1. a-Ta0.63Ba0.15Ge0.14Si0.08O2.165: ML-r²SCAN+rVV10 (remark: a learned potential made the glass) mass per unit volume 6.52 g/cm³
2. rhombohedral Tm2S3 (R-3c, No. 167), (10-11)-oriented surface: ML-r²SCAN+rVV10 specific surface energy 0.95 J/m^2
3. cubic HfW2O8, substitutional niobium on the hafnium site: ML-r²SCAN with HSE06 band edges (remark: further charges may be stable) charge-state transition level (0/-) referenced to the VBM 4.49 eV
4. tetragonal Ba3Ca2O5 (P4, No. 75): ML-PBEsol+U ε(0) 32.7